Formula  Space group  System  Functional  Isotopically pure lattice thermal conductivity [W/(m K)]
Y2Sc2AlGaN6  C222  at 300 K  ML-DFT-r2SCAN  10.6
monoclinic Ba3CeFe2O8  P21/c  at 300 K  ML-r²SCAN+U  1.46